These calculated values have been blurred a little, so none is exact

{"compound": "orthorhombic yttrium fluoride", "system": "interstitial Ti (Ti_i) diffusion, q=+4", "method": "approximate r2SCAN", "E_m along [0 1 0] [eV]": 1.54}
{"compound": "bulk 2H-tungsten diselenide", "system": "diffusion of the Cl_Se-V_Se complex, q=+1", "method": "approximate r2SCAN", "E_m in the (0 0 1) plane [eV]": 2.87}
{"compound": "θ-aluminum oxide", "system": "interstitial Ni (Ni_i) diffusion, q=0", "method": "approximate HSE06", "E_m along [0 1 0] [eV]": 0.7}
{"compound": "fluorite-type calcium fluoride", "system": "interstitial Zr (Zr_i) diffusion, q=+4", "method": "approximate r2SCAN", "remark": "2 of the search's elastic bands or relaxations gave no result, which could hide a lower path; In r2SCAN a form with the displaced host atom further from the guest, or the host further rearranged, lies up to 0.8 eV below the lowest compact form; The r2SCAN search in 324 sites also met a path whose top is at only about 2.4 eV; The lowest form's or the saddle's largest moves, in the smaller cell and then in HSE06, add up to over 0.8 Å, so HSE06's value is less sure", "migration energy (E_m) for three-dimensional transport [eV]": 2.29}
{"compound": "wurtzite zinc oxide", "system": "diffusion of the Ga_Zn-V_Zn complex, q=-1", "method": "approximate r2SCAN", "E_m in the (0 0 1) plane [eV]": 1.76}
{"compound": "ordered zinc-blende Si0.5Ge0.5", "system": "interstitial Zr (Zr_i) diffusion, q=+1, unpaired electrons: 3", "method": "approximate r2SCAN", "remark": "If the spin changes on the way, to 1 unpaired electrons, the barrier in r2SCAN could be as low as 1.99 eV; If the spin changes on the way, to 1 unpaired electrons, the barrier in HSE06 could be as low as 2.05 eV", "migration energy (E_m) for three-dimensional transport [eV]": 1.99}
{"compound": "garnet YAG", "system": "interstitial vanadium diffusion, q=+2, unpaired electrons: 3", "method": "approximate HSE06", "migration energy (E_m) for three-dimensional transport [eV]": 0.95}
{"compound": "zinc-blende boron nitride", "system": "diffusion of the Y_B-V_B complex, q=-3", "method": "approximate r2SCAN", "migration energy (E_m) for three-dimensional transport [eV]": 5.24}